Within ML-r²SCAN+rVV10, a Li3SiTe3(2-1-12) slab in No. 162 is found to have an ionization potential (IP) of 5.0 eV.
Within ML-r2SCAN, a Ga2Sr3P4(11-1) slab in No. 15 is found to have an ionization potential (IP) of 3.8 eV.
Within ML-r2SCAN, a Sm2Si6Pt5O25(110) slab in No. 136 (remark: 4f levels left out) is found to have an ionization potential (IP) of 6.4 eV.
an In2AuKSeS3(10-13) slab in No. 156 was studied in ML-r²SCAN+rVV10, where its ionization potential (IP) equals 5.1 eV.
Within ML-r2SCAN, a Ba16Hf2Ge7PbO36(100) slab in No. 3 is found to have an ionization potential (IP) of 4.9 eV.
a rock-salt magnesium telluride(100) slab was studied in ML-r2SCAN, where its ionization potential (IP) equals 5.1 eV.
The (11-20) surface plane of cesium germanium tribromide (CsGeBr3) in No. 160 was studied in ML-r²SCAN+rVV10, where its ionization potential (IP) equals 5.4 eV.
Within ML-r²SCAN+rVV10, a SnCl4·5H2O(11-1) slab in No. 15 is found to have an ionization potential (IP) of 7.6 eV.
Within ML-r2SCAN, a TiPbRb4O6(001) slab in No. 38 is found to have an ionization potential (IP) of 3.5 eV.
Within ML-r2SCAN, an AlGaZnO4(110) slab in No. 91 is found to have an ionization potential (IP) of 6.3 eV.
The (310) surface of Cs3TaP8 in I4/mcm was studied in ML-r2SCAN, where its ionization potential (IP) equals 3.7 eV.
Within ML-r²SCAN+rVV10, a W2CrAlO8(22-1) slab in No. 13 is found to have an ionization potential (IP) of 5.3 eV.
The (210) surface of ZnCo4O5 in I-4 was studied in ML-r²SCAN+U, where its ionization potential (IP) equals 5.0 eV.
a Cr2MgSe4(110) slab in No. 227 was studied in ML-r²SCAN+rVV10, where its ionization potential (IP) equals 5.4 eV.
Within ML-r²SCAN+rVV10, a TiCdAg2Se2S2(010) slab in No. 7 is found to have an ionization potential (IP) of 6.0 eV.
Within ML-r²SCAN+rVV10, a LiSi2N3(132) slab in No. 36 is found to have an ionization potential (IP) of 5.8 eV.